hexagonal titanium nickel carbide (TiNiC) (P$\bar{6}$2m, hexagonal)
functional: ML-r²SCAN
single-crystal elastic constant C33: 448 GPa

orthorhombic Zr$_{3}$ScV$_{6}$FeRh$_{2}$ (Pmm2, orthorhombic)
functional: ML-r²SCAN
single-crystal elastic constant C33: 216 GPa

orthorhombic lead manganese sulfide (Pb$_{2}$MnS$_{4}$) (Pnma, orthorhombic)
functional: ML-r2SCAN+rVV10
single-crystal elastic constant C33: 54 GPa

monoclinic Ag$_{2}$In$_{2}$Te$_{3}$S (C2, monoclinic)
functional: ML-r2SCAN+rVV10
single-crystal elastic constant C33: 63 GPa

MgPtAl4 (Cmcm)
functional: ML-r²SCAN
single-crystal elastic constant C33: 137 GPa

Y3Mg3RhPdCo (R-3m)
functional: ML-r²SCAN
single-crystal elastic constant C33: 101 GPa

tetragonal Mn-Al-V-Sn compound Mn$_{2}$Al$_{11}$V$_{12}$Sn$_{3}$ (P4/mmm, tetragonal)
functional: ML-r²SCAN
single-crystal elastic constant C33: 167 GPa

tetragonal Co$_{3}$Sn$_{4}$Ge$_{3}$Pt$_{9}$Rh$_{18}$ (P4/nmm, tetragonal)
functional: ML-r²SCAN
single-crystal elastic constant C33: 314 GPa

Hf9Sc2Bi2Te6N3 (P63/mmc)
functional: ML-r²SCAN
single-crystal elastic constant C33: 165 GPa

Ba4Al2O (I4/mmm)
functional: ML-r2SCAN+rVV10
single-crystal elastic constant C33: 52 GPa

trigonal strontium zinc manganese fluoride (SrZnMnF$_{6}$) (P312, trigonal)
functional: ML-r2SCAN+U
single-crystal elastic constant C33: 75 GPa

tetragonal Zn-Pd-Al compound ZnPd$_{5}$Al$_{4}$ (P4/mmm, tetragonal)
functional: ML-r²SCAN
single-crystal elastic constant C33: 203 GPa